Approximate values from a learned model for materials that may not exist (not calculations).

formula & symmetry & theory & interband ε_2 at 1.5 eV \\
\hline
Mn2Co2NiSb2 & Pmn21 & ML-r2SCAN & 14 \\
ordered Sc2Ge0.75Sn0.25S & R-3m, No. 166 & ML-r2SCAN & 16 \\
TiScCo8B2 & P6/mmm & ML-r2SCAN & 33 \\
Zr2Mn3AlCo2Ge5 & P3m1, No. 156 & ML-r2SCAN & 24 \\
MnTeSe & P3m1, No. 156 & ML-r2SCAN+rVV10 & 18 \\
Sr4ZrNb3Fe2N10 & Cmcm, No. 63 & ML-r2SCAN & 4.6 \\
ZrPd2Bi & P4/mmm & ML-r2SCAN & 22 \\
Mg2Au4Sn & C2/m, No. 12 & ML-r2SCAN & 34 \\